Output of a DFT surrogate for materials that may not exist.

Calculations on hexagonal Re4Bi2S2O15 (space group P-6c2, hexagonal) with ML-r²SCAN yield a bulk modulus of 75 GPa.

Calculations on triclinic MgIrPtAl (space group P1, triclinic) with ML-r²SCAN yield a bulk modulus of 179 GPa.

Calculations on hexagonal ordered Zr0.1Ti0.9Nb (space group P63/m, hexagonal) with ML-r²SCAN yield a bulk modulus of 134 GPa.

With ML-r²SCAN, we obtain for triclinic Th7Zr3O20 (space group P-1, triclinic) a bulk modulus of 179 GPa.

With ML-r²SCAN, we obtain for orthorhombic LiPt3O6 (space group Cmmm, orthorhombic) a bulk modulus of 198 GPa.

With ML-r²SCAN, we obtain for tetragonal Na6CeO5 (space group I4mm, tetragonal) a bulk modulus of 61 GPa.

With ML-r²SCAN, we obtain for trigonal LaTaPd2P2 (space group P-3m1, trigonal) a bulk modulus of 148 GPa.

With ML-r²SCAN+rVV10, we obtain for monoclinic C12H16N4K (space group C2/c, monoclinic) a bulk modulus of 13.2 GPa.